## amorphous Si75B15Al10 oxynitride with 37% N
ML-r2SCAN+rVV10 results
remark: a learned potential made the glass
formation energy per atom: -2.13 eV/atom

## TlLu₃N₂(101̄2) surface (space group P6₃/mmc)
ML-r2SCAN results
work function φ: 3.20 eV